Learned estimates of DFT results for possibly hypothetical materials:

| compound | symmetry | case | functional | remark | result |
|---|---|---|---|---|---|
| NaSrLiCaP2 | P-1 | - | ML-GW (G0W0 from r2SCAN) | - | predicted band gap 2.42 eV |
| CaSr2Li2Na2Ge2N6 | P1 | - | ML-r2SCAN | - | shear modulus G 46.2 GPa |
| Ta3Y in contact with a-Al2O3 | - | - | ML-r2SCAN | a learned potential made the glass | rigid work of separation 3.16 J m⁻² |
| InGa3B4S12 | R32 | - | ML-HSE06 | - | predicted band gap 2.38 eV |
| AlGa2Sb3 | I-4m2 | N substitutional on Al | ML-HSE06 | further charges may be stable | (1−/0) level relative to the valence band maximum 0.66 eV |
| CaSe(100) contacted by V3Sb(100) | - | - | ML-r2SCAN+rVV10 with HSE06 band edges | this method failed a lab check | electron Schottky barrier 0.66 eV |
| AlGaAs2(112) [zincblende (110)]/Ca3AsN(100) junction | - | - | ML-r2SCAN+rVV10 with HSE06 band edges | - | hole barrier from the film into the substrate -0.67 eV |
| SnSr2OS3 | Ama2 | - | ML-HSE06 | - | high-frequency relative permittivity 4.38 |
| Y2MgAl2 | P63/mmc | (10-10) surface | ML-r2SCAN | - | E_surf 1.16 J m⁻² |
| HgCuO2 | R-3m | (01-12) surface, from the bulk band edges | ML-HSE06 | - | ionisation energy 6.36 eV |
| Ag4Mg5 | P63/mcm | - | ML-r2SCAN | - | plasma frequency ω_p 5.94 eV |
| C6H6CdN10O2S | P-1 | (010) surface, from the bulk band edges | ML-r2SCAN+rVV10 | - | ionisation energy 6.09 eV |
| RuO2 on β-Ga2O3(001) | - | - | ML-r2SCAN with HSE06 band edges | this method failed a lab check | electron Schottky barrier 1.64 eV |
| ZnBe3Te4 | P321 | (11-20) surface | an ML model of the study of adsorption in HSE06 (starting from r2SCAN's structures) | - | HSE06-calculated sulfur adsorption energy ΔE_S 0.13 eV |
| NbTi3C3N | P4/mmm | neutral vacant Ti site, under titanium-rich conditions | ML-r2SCAN | - | E_form 5.28 eV |
| InNb2Ti2 | C2/m | - | ML-r2SCAN | - | plasma frequency ω_p 2.65 eV |
| Cs2AgAuCl6 | I4/mmm | neutral Ag vacancy, Ag-rich | ML-r2SCAN+rVV10 | - | E_form 1.55 eV |
| amorphous GaAsSbS (atomic ratio Ga:As:Sb:S = 26:49:8:17) | - | - | ML-r2SCAN+D3 | a learned potential made the glass | formation energy per atom -0.24 eV atom⁻¹ |
| NiSc5H4 | P4/mmm | - | ML-r2SCAN | - | shear modulus G 49 GPa |
| La2LiSbS2 | P-3m1 | - | ML-r2SCAN | - | predicted band gap 0.44 eV |
| Al(001)/LaAlO3(11−20) stack | - | - | ML-r2SCAN+rVV10 | this method failed a lab check | interfacial cleavage energy 1.26 J m⁻² |
| C8H4N2 | Pmn21 | - | ML-r2SCAN | - | electron band mass 3.1 mₑ |
| amorphous La–Hf–O (23 at.% La, 14.1 at.% Hf and 62.8 at.% O) | - | - | ML-r2SCAN+rVV10 | a learned potential made the glass | density ρ 7.35 g cm⁻³ |
| Ir/3C-SiC(100) contact | - | - | ML-r2SCAN | - | specific interfacial energy 1.08 J m⁻² |